- Mg2CoO4 in Imma, (010) surface, from the bulk band edges: ML-HSE06 ionization energy 6.55 eV
- CsRbK2OI2 in I4mm, (110) surface, from the bulk band edges: ML-r2SCAN ionization energy 2.41 eV
- Sr₅Ge₂N₆ in No. 15, (1 1 0)-oriented surface, from the bulk band edges: ML-r2SCAN ionization energy 2.56 eV
- LiSrCrF₆ in No. 8, (0 2 1)-oriented surface, from the bulk band edges: ML-r2SCAN+rVV10 ionization energy 6.98 eV
- Ca2HfSnN4 in P2/m, (001) surface, from the bulk band edges: ML-r2SCAN ionization energy 2.38 eV
- NiF2 in P42/mnm, (102) surface, from the bulk band edges: ML-HSE06 ionization energy 9.24 eV
- Sb₂Te₃ in No. 166, (10-14)-oriented surface, from the bulk band edges: ML-r2SCAN+rVV10 ionization energy 4.55 eV
- RbWO₃Cl in No. 217, (1 0 0)-oriented surface, from the bulk band edges: ML-r2SCAN ionization energy 7.51 eV
- LiPr4AgO8 in Cmmm, (100) surface, from the bulk band edges: ML-r2SCAN (remark: 4f levels left out) ionization energy 4.90 eV
- Mg3Co2O7 in Cmc21, (150) surface, from the bulk band edges: ML-HSE06 ionization energy 7.30 eV
- ordered Ga₀.₅Al₀.₅As in No. 122, (1 1 0)-oriented surface, from the bulk band edges: ML-HSE06 ionization energy 5.57 eV
- MgHfN₂ in No. 194, (10-12)-oriented surface, from the bulk band edges: ML-r2SCAN ionization energy 4.47 eV
- MgCO₂ in No. 62, (0 1 1)-oriented surface, from the bulk band edges: ML-r2SCAN+rVV10 ionization energy 6.11 eV
- Ra₂BaBi₂ in No. 164, (11-20)-oriented surface, from the bulk band edges: ML-HSE06 ionization energy 3.11 eV
- NaYCoWO6 in P21, (011) surface, from the bulk band edges: ML-r2SCAN+U ionization energy 5.01 eV
- CuGa₂SSe₂ in No. 119, (1 1 6)-oriented surface, from the bulk band edges: ML-r2SCAN ionization energy 5.10 eV
- B2SiS in I-42d, (110) surface, from the bulk band edges: ML-HSE06 ionization energy 5.59 eV
- SiGeAs₄Se₃ in No. 174, (21-31)-oriented surface, from the bulk band edges: ML-HSE06 ionization energy 5.48 eV
- LiBaGa₃N₄ in No. 10, (1 0 -3)-oriented surface, from the bulk band edges: ML-HSE06 ionization energy 3.84 eV
- AgZnAlO₃ in No. 160, (21-31)-oriented surface, from the bulk band edges: ML-r2SCAN ionization energy 4.94 eV
- AlBi7ClO8F7 in Pnma, (010) surface, from the bulk band edges: ML-r2SCAN+rVV10 ionization energy 7.21 eV
- CrS₄ in No. 15, (1 1 -1)-oriented surface, from the bulk band edges: ML-r2SCAN+rVV10 ionization energy 5.15 eV
- K₃HoSi₂O₇ in No. 193, (10-11)-oriented surface, from the bulk band edges: ML-r2SCAN (remark: 4f levels left out) ionization energy 4.61 eV
- Be₂Ge₅N₈ in No. 62, (0 0 1)-oriented surface, from the bulk band edges: ML-HSE06 ionization energy 6.71 eV